ML estimates for possibly hypothetical materials (not calculations)

formula  symmetry  system  theory  remark  result
hexagonal Ti10Au3Sb3  P-62m, no. 189  -  ML-r²SCAN  -  interband ε2 at 3 eV 12.4
Fe3Cu3Ni8Pd4  C2/m  -  ML-r²SCAN  -  interband ε2 at 2 eV 22.8
CaLaMgZn3FePd  Cmmm  -  ML-r²SCAN  -  spectral reflectance R(λ) at 633 nm 61.2 %
monoclinic Fe6Zn2GeO  C2/m, no. 12  -  ML-r²SCAN  probably metallic, and in good metals electrons carry most of the heat  lower limit of lattice thermal conductivity 1.13 W m⁻¹ K⁻¹
LaMgGe3  Cmcm  -  ML-r²SCAN  -  interband ε2 at 0.5 eV 61
triclinic SrTlF6  P-1, no. 2  -  ML-r²SCAN  -  Poisson's coefficient ν 0.323
tetragonal LaScCu4Pt8  P4/mmm, no. 123  -  ML-r²SCAN  -  cohesive energy of the solid 5.53 eV/atom
tetragonal Mn5Sn7  I4mm, no. 107  -  ML-r²SCAN  -  L* (CIELAB colour) 82.9
orthorhombic Zr3Sn7O20  Cmmm, no. 65  T = 300 K  ML-r²SCAN  -  90% thermal conductivity accumulation frequency 208 cm^-1
hexagonal Y9Zn6Cr7Ni14  P-62c, no. 190  -  ML-r²SCAN  -  Pugh's ratio B/G 2.15
triclinic Rb2NaCrCl6  P1, no. 1  -  ML-HSE06  -  energy of the lowest non-ferromagnetic order relative to the ferromagnetic state -1 meV per magnetic atom
tetragonal CaGdTe  I4/mmm, no. 139  -  ML-r²SCAN  -  saturation magnetisation μ_0M_s 0.166 T
orthorhombic SrFe4As3  Pnma, no. 62  -  ML-r²SCAN  -  volume-normalised absorption cross-section of a small spherical particle in water over 400–700 nm 17.5 μm²/μm³
Cs4NiPdSbP3  P21/m  Sb on P's site, in the growth that favours it most  ML-r²SCAN with HSE06 band edges  further charges may be stable  E_f(q = +1, EF = E_VBM) 0.22 eV
rhombohedral Ba25Sn4Pt4Au10  R-3m, no. 166  -  ML-r²SCAN  -  volume-normalised absorption cross-section of a small spherical particle in water over 700–1350 nm 7.75 μm²/μm³
cubic HfRhCuIn  F-43m, no. 216  -  ML-r²SCAN  -  mean interband ε″ (800–2500 nm) 26.5
amorphous Hf40Ti31In29 oxide  -  -  ML-r²SCAN+rVV10  a learned potential made the glass  average distance between bonded atoms 2.078 angstrom
Hg0.1875Mg0.8125S0.3125Se0.6875/In0.1875Al0.8125As0.8125Sb0.1875 on InP(001)  -  -  ML-HSE06 + SOC  -  estimated band gap of Hg0.1875Mg0.8125S0.3125Se0.6875 2.52 eV
cubic O3Au4Al4  I-43m, no. 217  -  ML-r²SCAN  -  interband ε2 at 1.25 eV 14.1
monoclinic Mg8Ni2Au  C2/m, no. 12  -  ML-r²SCAN  -  average sound speed v_avg 2.76 km/s
rhombohedral MgPt(BO3)2  R-3, no. 148  T = 300 K  ML-r²SCAN  -  50% thermal conductivity accumulation frequency 96 cm^-1
Nb4ZnB  P4/mcc  -  ML-r²SCAN  -  spectral reflectance R(λ) at 633 nm 60.5 %
Ra2ScAlO5  Imma  at 300 K  ML-r²SCAN  -  lattice component of thermal diffusivity 1.53 mm²/s
orthorhombic Mg3Zn2HgTe6  Pna21, no. 33  -  ML-r²SCAN  -  refractive index (RI) 2.59
monoclinic BiBO3  C2/c, no. 15  T = 300 K  ML-r²SCAN  -  κ-weighted median phonon speed 2.12 km/s
amorphous Si78Al22 oxynitride with 58% N  -  -  ML-r²SCAN+rVV10  a learned potential made the glass  average distance between bonded atoms 1.734 angstrom
trigonal VMoTeSeS2  P3m1, no. 156  -  ML-r²SCAN+rVV10  -  volume-normalised absorption cross-section of a small spherical particle in water over 700–1350 nm 1.62 μm²/μm³
CaB4O7  C2/c  -  ML-r²SCAN  -  Froehlich coupling parameter of the electron polaron 3.48
monoclinic Cs3Cu10O30  C2/m, no. 12  -  ML-r²SCAN+U  -  Fermi-level DOS including spin-orbit effects 0.212 per eV per atom
orthorhombic Na3OF  I212121, no. 24  -  ML-r²SCAN  -  integrated intensity of the strongest infrared absorption band 265 km/mol
LiPSe3  C2/m  -  ML-r²SCAN+rVV10  -  estimated volumetric deformation potential of the energy gap 1.15 eV
rhombohedral LaSiAuAs  R3m, no. 160  -  ML-r²SCAN  -  solar absorptance of an opaque sample 54.0 %